# Values estimated by a neural network for known or invented materials

ML-r2SCAN gives Na7BiZn2HgTeO12 (C2) a bulk modulus of 82 GPa.